A fitted model's guesses for possibly hypothetical materials

We ran ML-DFT (r2SCAN) on KGd2YS2O11 (space group No. 1) and found that its CBM effective mass is 32 m0.

When C12H21N2NaS (space group No. 2) is calculated with ML-r²SCAN+rVV10, the CBM effective mass is 5.3 m0.

We ran ML-HSE06 with spin-orbit coupling where it matters, over all directions on Ga5IrGe3O15 (space group No. 2) and found that its CBM effective mass is 0.32 m0.

When Cs3STe2 (space group R-3c) is calculated with ML-r²SCAN+rVV10, the CBM effective mass is 0.82 m0.

When Rb3Rh2PtO6 (space group C2/m) is calculated with ML-DFT (r2SCAN), the CBM effective mass is 10.4 m0.

When Cs2PdPt2S4 (space group No. 69) is calculated with ML-r²SCAN+rVV10, the CBM effective mass is 1.38 m0.

We ran ML-DFT (r2SCAN) on Tl4ZnGa6O18·6H2O (space group No. 2) and found that its CBM effective mass is 0.38 m0.

We ran ML-DFT (r2SCAN) on Cu2MnF6 (space group No. 12) and found that its CBM effective mass is 6.5 m0.